A machine-learned model estimated all of the following values to approximate the stated functional; they are not calculations or measurements. Some random noise has been added.

The ML-HSE06 data give the complex binding energy (sum of the two neutral formation energies minus that of the neutral pair) for a substitutional Li atom paired with Al substituting for Si at nearest-neighbour distance in Si (Fd-3m) as 1.6 eV.
System: an interstitial Sc atom attached to the Sb2V cluster in silicon; functional: ML-HSE06; neutral-interstitial binding energy: 2.8 eV.
Going by ML-HSE06, the pair binding energy (energy of the isolated neutral defects minus that of the neutral pair) for Cd on the Si sublattice as a nearest neighbour of the Mg_Si substitutional defect in silicon should be 1.12 eV.
Here the interstitial detachment energy (cost of moving the added interstitial far from the cluster, all species neutral) for Au at an interstitial site trapped by a cluster of one Al substituted next to a vacancy in Si is given by ML-HSE06 as 4.9 eV.
ML-HSE06 | a single C interstitial bound to a complex of one vacancy and four Al on adjoining lattice sites in germanium (remark: all defects neutral) | interstitial trapping energy | 5.71 eV
Here the neutral complex binding energy for the nearest-neighbour pair of C substituting for Si and O at an interstitial site in SiGe is given by ML-HSE06 as 0.6 eV.
If ML-HSE06 is used for a cluster of three Ga and one Bi substituted next to a vacancy in silicon, the resulting cluster binding energy (isolated neutral vacancy and dopants minus the neutral cluster) is 6.24 eV.
For an extra W atom between lattice sites held at the vacancy-dopant cluster Ge3V in Si, the ML-HSE06 trapping energy (energy released when the neutral cluster binds one more neutral interstitial) is 3.0 eV.
The short answer is that the ML-HSE06 neutral-state binding energy for Sb substituting for Ge paired with a single Se atom replacing Ge at nearest-neighbour distance in SiGe (F-43m) is 0.5 eV.
Note on Ti at an interstitial site held at the As2V complex in Ge (Fd-3m) (remark: all defects neutral): stepwise interstitial binding energy with ML-HSE06 is 2.9 eV.
With the ML-HSE06 functional, the pairwise binding energy for the nearest-neighbour pair of an extra vanadium atom between lattice sites and Se substituting for Si in silicon (remark: all defects neutral) works out to 1.0 eV.
For the nearest-neighbour configuration of Y on the Si sublattice and an interstitial Fe atom in SiGe, ordered as zinc blende (the real alloy is random), the binding energy (energy released when two neutral defects form a neutral pair) expected from ML-HSE06 is 1.7 eV.
